| Formula | Symmetry | Case | Functional | Remark | E_vac − E_VBM [eV] |
|---|---|---|---|---|---|
| (11-1) CsK2O8TbV2 surface | No. 13 | - | ML-r2SCAN+rVV10 | 4f levels left out | 5.52 |
| Na3VO4 (sodium orthovanadate) | No. 186 | (11-23) facet | ML-r2SCAN | - | 5.05 |